{"compound": "tetragonal Ca3Ti2O7", "space_group": "I4/mmm", "system": "Ca vacancy migration, ion charge: 2, path: the easiest", "method": "ML-HSE06 on a learned potential's paths", "migration barrier [eV]": 1.17}
{"compound": "GdGaFeSiO6", "space_group": "P-1", "method": "ML-r2SCAN+U and HSE06", "total (electronic + ionic) dielectric constant": 12.9}
{"compound": "tetragonal Mn4BeTe5", "space_group": "I-4", "system": "(210) slab, from the bulk band edges", "method": "ML-r2SCAN meta-GGA", "valence band maximum below the vacuum level [eV]": 5.66}
{"compound": "NbBO4 (110)/BaSe (100) interface", "method": "ML-r2SCAN+rVV10 with HSE06 band edges", "valence band discontinuity ΔE_v (positive if higher in NbBO4) [eV]": -3.50}
{"compound": "orthorhombic Y4As2O3S6", "space_group": "Iba2", "method": "ML-r2SCAN meta-GGA", "predicted E_g [eV]": 1.77}
{"compound": "monoclinic Ge(TeO3)2", "space_group": "P2_1/c", "system": "N incorporated on the O sublattice (N(O))", "method": "ML-r2SCAN with HSE06 band edges", "remark": "further charges may be stable", "charge-state transition level (0/+) referenced to the VBM [eV]": 1.28}
{"compound": "amorphous W0.26B0.68N0.06 (ρ = 2.160 g/cm³)", "method": "ML-r2SCAN meta-GGA", "remark": "a learned potential made the glass", "ε(0)": 16.3}
{"compound": "orthorhombic Mn4CoPd3", "space_group": "Amm2", "system": "(122) slab", "method": "ML-r2SCAN meta-GGA", "surface energy γ [J/m2]": 1.67}